Estimates for ideal, clean interfaces

YRh₂(111) with a ZrTe₂(0001) overlayer by surrogate r2SCAN+rVV10 => work of separation 1.73 J/m²
β-W(100) with a SrTl(100) overlayer by surrogate r2SCAN+rVV10 => work of separation 2.7 J/m²
Im-3m V(110) on Pnma CaSnO3(010) by surrogate r2SCAN+rVV10 (remark: this method failed a lab check: work of separation) => work of separation 4.92 J/m²
Ag(001) on an YB₂(10−11) substrate by surrogate r2SCAN+rVV10 (remark: this method has passed no lab check, and failed one on pairs that react) => work of separation 2.03 J/m²
YNi₂(111) with a LaSe(100) overlayer by surrogate r2SCAN+rVV10 => work of separation 1.76 J/m²
P4/mmm FePt(001) on P21/m In6S7(101) by surrogate r2SCAN+rVV10 (remark: this method failed a lab check: work of separation) => work of separation 2.77 J/m²
Cmcm YGe(001) on I4/mcm CoSn2(110) by surrogate r2SCAN+rVV10 => work of separation 1.89 J/m²
V(100) with a Nb(100) overlayer by surrogate r2SCAN+rVV10 => work of separation 4.31 J/m²
SrMg₂As₂(0001) with a ZrTe₂(0001) overlayer by surrogate r2SCAN+rVV10 (remark: this method failed a lab check: work of separation) => work of separation 0.46 J/m²
Ti₂GaN(0001) with a VB(001) overlayer by surrogate r2SCAN+rVV10 => work of separation 5.09 J/m²
Tm₂O₂S(0001) with a Sb₂Te₃(0001) overlayer by surrogate r2SCAN+rVV10 => work of separation 0.31 J/m²
Os(10-10) with a MoGe₂(001) overlayer by surrogate r2SCAN+rVV10 => work of separation 4.51 J/m²